Surrogate-model predictions

[ML-HSE06] hexagonal La2O3, nearest-neighbor pair of carbon in place of one lanthanum atom and beryllium substituting for lanthanum (remark: shallow levels aren't counted): CBM-referenced depth of ε(+2/+1) = 4.11 eV